Predictions of a model fitted to DFT for known or invented materials (not simulated directly):

Crystal & Method & Remark & Electron barrier [eV] \\
\hline
single-layer PdS$_{2}$/NbS$_{2}$ & ML-r2SCAN+rVV10 with HSE06 band edges & this method failed a lab check & 1.66 \\
monolayer BiOI on Ag(100) & ML-r2SCAN+rVV10 with HSE06 band edges & this method failed a lab check & -0.57 \\
single-layer MoSSe (Se side down)/PdTe$_{2}$ & ML-r2SCAN+rVV10 with HSE06 band edges & this method failed a lab check & 1.09 \\
single-layer GaSe/W(111) & ML-r2SCAN+rVV10 with HSE06 band edges & this method failed a lab check & 1.56 \\
single-layer PdSe$_{2}$/Ti(0001) & ML-r2SCAN+rVV10 with HSE06 band edges & this method failed a lab check & 1.20 \\
single-layer MoSe$_{2}$/RhTe$_{2}$ & ML-r2SCAN+rVV10 with HSE06 band edges & this method failed a lab check & 0.99 \\
single-layer MoS$_{2}$/NbS$_{2}$ & ML-r2SCAN+rVV10 with HSE06 band edges & this method failed a lab check & 1.74 \\
single-layer SnO/Mg(10$\bar{1}$0) & ML-r2SCAN+rVV10 with HSE06 band edges & this method failed a lab check & 1.48 \\
single-layer WSi$_{2}$N$_{4}$/ZrN(100) & ML-r2SCAN+rVV10 with HSE06 band edges & this method failed a lab check & -0.05 \\
single-layer MoSe$_{2}$/ZrC(100) & ML-r2SCAN+rVV10 with HSE06 band edges & this method failed a lab check & 0.34 \\
single-layer PdS$_{2}$/RuAl(110) & ML-r2SCAN+rVV10 with HSE06 band edges & this method failed a lab check & 0.83 \\
single-layer MoTe$_{2}$/Bi(0001) & ML-r2SCAN+rVV10 with HSE06 band edges & this method failed a lab check & 0.30 \\
single-layer SnS/Y(10$\bar{1}$0) & ML-r2SCAN+rVV10 with HSE06 band edges & this method failed a lab check & 0.84 \\
single-layer WSSe (S side down)/VN(100) & ML-r2SCAN+rVV10 with HSE06 band edges & this method failed a lab check & 0.24 \\
single-layer SnS$_{2}$/ZrC(100) & ML-r2SCAN+rVV10 with HSE06 band edges & this method failed a lab check & 0.14 \\
monolayer HfS2 on Rh(111) & ML-r2SCAN+rVV10 with HSE06 band edges & this method failed a lab check & 0.55 \\
monolayer TiS3 on ZrC(100) & ML-r2SCAN+rVV10 with HSE06 band edges & this method failed a lab check & 0.17 \\
single-layer WSi$_{2}$N$_{4}$/NiAl(110) & ML-r2SCAN+rVV10 with HSE06 band edges & this method failed a lab check & 1.64 \\
single-layer BiOCl/Au(111) & ML-r2SCAN+rVV10 with HSE06 band edges & this method failed a lab check & 0.13 \\
monolayer GeSe on NiAl(110) & ML-r2SCAN+rVV10 with HSE06 band edges & this method failed a lab check & 1.04 \\
single-layer BiOCl/Bi(0001) & ML-r2SCAN+rVV10 with HSE06 band edges & this method failed a lab check & -0.16 \\
single-layer PtSe$_{2}$/Ag(110) & ML-r2SCAN+rVV10 with HSE06 band edges & this method failed a lab check & 0.70 \\
monolayer PtSe2 on Pt3Sn(111) & ML-r2SCAN+rVV10 with HSE06 band edges & this method failed a lab check & 0.95 \\
monolayer SnS2 on 1T-TaSe2 & ML-r2SCAN+rVV10 with HSE06 band edges & this method failed a lab check & 0.28 \\
monolayer ZrSe3 on CoSi2(111) & ML-r2SCAN+rVV10 with HSE06 band edges & this method failed a lab check & 0.33 \\
monolayer WS2 on Rh(111) & ML-r2SCAN+rVV10 with HSE06 band edges & this method failed a lab check & 0.94 \\
single-layer SnS/HfSiS & ML-r2SCAN+rVV10 with HSE06 band edges & this method failed a lab check & 1.60 \\
single-layer MoTe$_{2}$/In(001) & ML-r2SCAN+rVV10 with HSE06 band edges & this method failed a lab check & 0.46 \\
single-layer ZrSe$_{2}$/W(100) & ML-r2SCAN+rVV10 with HSE06 band edges & this method failed a lab check & 0.36 \\
single-layer MoSSe (Se side down)/V(110) & ML-r2SCAN+rVV10 with HSE06 band edges & this method failed a lab check & 0.97 \\
single-layer arsenene/NiSi$_{2}$(111) & ML-r2SCAN+rVV10 with HSE06 band edges & this method failed a lab check & 0.75 \\
single-layer SnSe/VSe$_{2}$ & ML-r2SCAN+rVV10 with HSE06 band edges & this method failed a lab check & 1.46 \\